ML estimates for real and hypothetical materials.

formula & space group & system & method & remark & transition level above valence band (0/-1) [eV] \\
\hline
trigonal ScAlTeO6 & #163 & point defect Co_{Sc} & ML-DFT-HSE06 & further charges may be stable & 1.86 \\
Mg5CdO6 & C2/m & Li on Mg's site & ML-DFT-HSE06 & further charges may be stable & 0.28 \\
YAgPtS3 & P212121 & N on S's site & ML-r²SCAN with HSE06 band edges & further charges may be stable & 0.29 \\
monoclinic SnSe2 & #14 & point defect Se_{Sn} & ML-DD-RSH-CAM & further charges may be stable & 2.01 \\
orthorhombic Mg2HgTe3 & #36 & point defect Mg_{Te} & ML-DFT-HSE06 & further charges may be stable & 1.82 \\
Ag2BInS4 & I-4 & O on S's site & ML-r²SCAN with HSE06 band edges & further charges may be stable & 2.09 \\
ZrS2 & R-3m & Nb on Zr's site & ML-DFT-HSE06 & further charges may be stable & 1.50 \\
hexagonal MoN2 & #194 & point defect Ge_{N} & ML-DFT-HSE06 & further charges may be stable & 0.25 \\
tetragonal ordered AgIn0.5Al0.5Se2 & #82 & point defect N_{Se} & ML-r²SCAN+rVV10 with HSE06 band edges & further charges may be stable & 0.29 \\
monoclinic Sr2Y2O5 & #12 & point defect Sr_{Y} & ML-DD-RSH-CAM & further charges may be stable & 1.96 \\
monoclinic TiO2 & #14 & point defect Pd_{Ti} & ML-r²SCAN with HSE06 band edges & further charges may be stable & 2.34 \\
orthorhombic Li4GeO4 & #63 & point defect Ga_{Ge} & ML-r²SCAN with HSE06 band edges & further charges may be stable & 2.18 \\
Ag7TaS6 & Pc & Al on Ta's site & ML-DD-RSH-CAM & further charges may be stable & 0.32 \\
monoclinic TbTaO4 & #15 & point defect Mg_{O} & ML-DFT-HSE06 & further charges may be stable; 4f levels left out & 4.66 \\
O-form P2O5 & - & point defect C_{O} & ML-r²SCAN with HSE06 band edges & further charges may be stable & 4.45 \\
orthorhombic Ta3N5 & - & point defect N_{i} & ML-DD-RSH-CAM & further charges may be stable & 1.82 \\
SrY2Si3O10 & P-1 & N on O's site & ML-r²SCAN with HSE06 band edges & further charges may be stable & 2.62 \\
monoclinic CaSi7N10 & #7 & point defect Zn_{N} & ML-r²SCAN with HSE06 band edges & further charges may be stable & 3.47 \\
monoclinic K3Tm2InSe6 & #12 & point defect V_{K} & ML-r²SCAN+rVV10 with HSE06 band edges & further charges may be stable; 4f levels left out & 0.30 \\
LiAgSb2Se4 & P21/m & Se vacancy & ML-DD-RSH-CAM & further charges may be stable & 0.80 \\
AgInHfS4 & P4122 & In on S's site & ML-r²SCAN+rVV10 with HSE06 band edges & further charges may be stable & 1.62 \\
tetragonal Li8N2Se & #109 & point defect Se_{i} & ML-r²SCAN with HSE06 band edges & further charges may be stable & 1.87 \\
tetragonal CuAlSnSe4 & #82 & point defect Pd_{Sn} & ML-r²SCAN+rVV10 with HSE06 band edges & further charges may be stable & 0.84 \\